amorphous Fe94Al6 oxynitride with 23% N; ML-r2SCAN with HSE06's shift (remark: a learned potential made the glass; this method failed a lab check); RI at 633 nm 2.163
amorphous B29N61C6F4 at 3.013 g/cm³; ML-r2SCAN with HSE06's shift (remark: a learned potential made the glass; this method failed a lab check); RI at 633 nm 2.097